Estimated by a model fitted to DFT

compound  functional  remark  work of separation [J/m²]
monoclinic MgGeO3(11-1)/β-BaO2H2(001) interface  surrogate r²SCAN+rVV10  -  1.5
W(110) coating on IrO2(101) (rutile type)  surrogate r²SCAN+rVV10  this method has passed no lab check, and failed one on pairs that react  5
fcc Cu(111)/monoclinic As2Se3(010) interface  surrogate r²SCAN+rVV10  this method failed a lab check: work of separation  0.9
rhombohedral Ni3S2(01-12)/orthorhombic Ir2Si(100) interface  surrogate r²SCAN+rVV10  -  3.4
α-V3S(101)/trigonal Ti3O(10-10) interface  surrogate r²SCAN+rVV10  -  3.7
tetragonal Sn(110)/CsCl-type TlCl(110) interface  surrogate r²SCAN+rVV10  this method failed a lab check: work of separation  0.4
face-centered cubic Ni(100)/monoclinic ScTaO4(010) interface  surrogate r²SCAN+rVV10  this method failed a lab check: work of separation  1.5
rhombohedral As(0001)/hexagonal LaSeF(0001) interface  surrogate r²SCAN+rVV10  this method failed a lab check: work of separation  0.3